Neural-network predictions for known or invented materials (not calculations):

crystal	symmetry	system	functional	remark	defect formation energy at mid-gap [eV]
BaO	#225	point defect Li_Ba, growth conditions most conducive to defect formation	ML-r2SCAN with HSE06 band edges	further charges may be stable	0.7